Surrogate-model predictions

Formula & Theory & Remark & Work of separation [J/m²] \\
\hline
rhombohedral CuInO₂(01-12) on top of tetragonal AgAlS₂(110) & estimated r²SCAN+rVV10 & - & 0.95 \\
P63/mcm Zr5Si3(0001) on I4/mmm Y2BiO2(101) & estimated r²SCAN+rVV10 & - & 2.33 \\
Ce(001)/VB(111) & estimated r²SCAN+rVV10 & this method has passed no lab check, and failed one on pairs that react & 3.33 \\
Pm-3m HoMg(110) on Pm-3m Sr3BiN(110) & estimated r²SCAN+rVV10 & this method failed a lab check: work of separation & 1.03 \\